## ZrScBi4 in P-42m
ML-r2SCAN results
44 component of the elastic stiffness tensor in Voigt notation: 25.7 GPa

## Nb12Zr3Al in Pmmm
ML-r2SCAN results
theoretical density: 7.83 g/cm^3

## rhombohedral NaErS2(10-14)/fcc Cu(110) interface, lattice match 2
ML-r²SCAN+rVV10 results
closest atomic contact across the interface: 2.31 Å

## FeCo3Ni4Ge4 in P-3m1
ML-r2SCAN results
magnetic energy difference ΔE = E_other − E_FM (lowest-energy other order): -14 meV per magnetic atom

## wurtz-stannite Cu2HgSiSe4(010)/trigonal BaSb2O6(11-20) interface
ML-r²SCAN+rVV10 results
interface dipole (ID): -0.08 eV

## TiV4Cr in P4/mmm
ML-r2SCAN results
logarithmic volume derivative of the magnetic moment: 5.80

## Ca6TeS5 in C2/m, absolute temperature 300 K
ML-r²SCAN+rVV10 results
κ-weighted median phonon relaxation time: 14.8 ps

## Au5CuBi2 in Pbam
ML-r²SCAN+rVV10 results
density of states at the Fermi energy including spin-orbit interaction: 0.318 per eV per atom

## La4SnPTe2 in P2/m
ML-r²SCAN+rVV10 results
mean atomic volume: 32.8 Å³ per atom

## TaNi2Ir in P4/mmm
ML-r2SCAN results
interband contribution to ε_2 at 2 eV: 44.1

## B3WO7 in P2_12_12_1, absolute temperature 300 K
ML-r²SCAN+U results
thermal diffusivity of the lattice: 1.83 mm²/s

## Nb12Ge2P9Pd10 in R3m
ML-r2SCAN results
interband contribution to ε_2 at 5 eV: 10.1

## Zn22H24N2O6S in P1
ML-r²SCAN+rVV10 results
Pugh's ductility index (B/G): 2.83

## BaKF4 in C2/c
ML-r2SCAN results
hydrostatic pressure coefficient of the energy gap: -11 meV/GPa

## LaCe2AcN4 in P2/m
ML-r2SCAN results
mean atomic volume: 17.9 Å³ per atom

## Ti6Co5Pd in Immm
ML-r2SCAN results
ρλ figure of merit along the worst transport axis: 14.9 ×10⁻¹⁶ Ω m²

## NbVO4F2 in P-1, absolute temperature 300 K
ML-r2SCAN results
lattice thermal conductivity (k_L): 4.3 W m-1 K-1

## fcc Ag(110) contact to hexagonal Na3Sb(10-11)
ML-r²SCAN+rVV10 with HSE06 band edges results
remark: this method failed a lab check
p-type Schottky barrier: 0.85 eV

## BaCu2ZrSe4 in I222
ML-r2SCAN results
highest transverse thin-film piezoelectric coefficient e_31,f: 0.39 C/m2

## Cr2PtC in P6_3/mmc
ML-r2SCAN results
Poisson ratio: 0.261

## Sr7C3 in P6_3mc
ML-r2SCAN results
lowest bulk plasmon energy: 6.0 eV

## Mn6H4CdN4I2 in R3m
ML-r²SCAN+rVV10 results
vibrational Helmholtz energy A_vib at 1000 K: -208 meV per atom

## Ba2ZnSnS5 in Cmc2_1
ML-r²SCAN+SOC results
r2SCAN+SOC band gap: 0.78 eV

## Pd2Ru3Ir3 in Pm
ML-r2SCAN results
remark: probably metallic, and in good metals electrons carry most of the heat
κ_L,min: 1.13 W m-1 K-1

## PtRh3P2 in Pmc2_1
ML-r2SCAN results
reflectivity for light of wavelength 650 nm: 52.7 %

## HfSc2Zn9Cr3 in C222
ML-r2SCAN results
volume-normalised absorption cross-section of a small spherical particle in water over 400–700 nm: 14.1 μm²/μm³

## Bi2Si2O7 in C2/m, Pb dopant on a Bi site
ML-r²SCAN with HSE06 band edges results
remark: further charges may be stable
(0/−) defect level below the bottom of the conduction band: 2.56 eV

## Cs4YCe3S8 in R-3m
ML-r²SCAN+rVV10 shifted to the HSE06 gap results
threshold energy for direct absorption of 10 per micrometer: 5.05 eV

## CaMg3Al8Co9Cu in I4/mmm
ML-r2SCAN results
13 component of the elastic stiffness tensor in Voigt notation: 49 GPa

## KBS4O12Cl4 in Cc, interstitial Br atom
ML-r²SCAN, against HSE06's band edges results
distance of the deepest charge transition level from the closer band edge: 2.32 eV

## K2UTlInTe3O15 in P-1
ML-r²SCAN shifted to the HSE06 gap results
estimated absorption onset relative to the band gap: 0.289 eV

## Sc2ZrZn in Imm2
ML-r2SCAN results
44 component of the elastic stiffness tensor in Voigt notation: 45.8 GPa